Machine-learning estimates for possibly hypothetical materials.

When GaCo$_{2}$Na$_{3}$O$_{6}$ in P$\bar{1}$ is calculated with ML-r2SCAN+U, the static dielectric constant ε$_{0}$ is 9.8.
When interstitial H in Ag3SbS4 in Pmn21 is calculated with an ML model of the study of a defect (r2SCAN, against HSE06's band edges) (remark: further charges may be stable), the defect formation energy E$_{f}$ (E$_{F}$ at midgap, most favorable chemical potentials) is 0.96 eV.
We ran ML-r2SCAN+U on In$_{2}$ZnGeO$_{6}$ in R3 and found that its predicted energy gap is 2.12 eV.
We ran ML-r2SCAN+rVV10 on melt-quenched amorphous Ge$_{0.37}$Te$_{0.35}$As$_{0.28}$ (remark: a learned potential made the glass) and found that its mass density (ρ) is 5.29 g/cm³.
We ran ML-r2SCAN on Pd$_{9}$Cd$_{2}$EuO$_{12}$ in Aem2 and found that its plasma frequency ω$_{p}$ is 1.26 eV.
When I-42d CuGaS2(110) on F-43m TiNiSn(110) is calculated with ML-r2SCAN+rVV10 with HSE06 band edges, the E$_{v}$(CuGaS$_{2}$) - E$_{v}$(TiNiSn) is -0.62 eV.
We ran ML-r2SCAN+rVV10 on Sc(10$\bar{1}$0)/MoSSe monolayer (Se side down) and found that its work per unit area to rigidly separate the interface is 2.56 J/m².
We ran ML-r2SCAN on Ho$_{4}$Ge$_{3}$PtRh$_{2}$W$_{62}$ in P2$_{1}$/m and found that its room-temperature resistivity is 28.8 μΩ·cm.
We ran ML-r2SCAN on the Hg$_{2}$BaO$_{3}$(1 0 0) surface in Cmc2$_{1}$ and found that its E$_{vac}$ − E$_{VBM}$ is 4.97 eV.
We ran ML-r2SCAN+rVV10 on the Ni(111)–Ti$_{5}$Si$_{3}$(10$\bar{1}$0) interface (remark: this method failed a lab check) and found that its reversible work per unit area to separate the interface into two free surfaces is 4.54 J/m².
We ran ML-r2SCAN on Sc2IrO5 in P-1 (remark: without LO-TO splitting) and found that its maximum zone-center phonon frequency (no LO-TO splitting) is 715 cm^-1.
When Ni$_{2}$Sc$_{3}$MgRb$_{2}$KF$_{18}$ in P2$_{1}$/c is calculated with ML-r2SCAN+U and HSE06, the high-frequency dielectric constant ε$_{∞}$ is 2.11.
When PdSc$_{2}$Si$_{2}$ in P4/mbm is calculated with ML-r2SCAN, the formation energy from the elements is -0.95 eV per atom.
We ran ML-r2SCAN with HSE06 band edges on interstitial H ($\mathrm{H_{i}}$) in scheelite-type potassium perrhenate (remark: further charges may be stable) and found that its (0/+1) defect level above the top of the valence band is 3.82 eV.
When Al and Sc on each other's sites in ScFe2Al20 in Fd-3m (charge: 0) is calculated with ML-r2SCAN, the ΔE for site exchange of a nearby atom pair is 1.24 eV.
We ran ML-HSE06 on a learned potential's paths on vacancy-mediated Sr self-diffusion in SrMn$_{2}$O$_{9}$P$_{2}$ in C2 (ion charge: 2, path: the easiest) and found that its E$_{m}$ is 2.33 eV.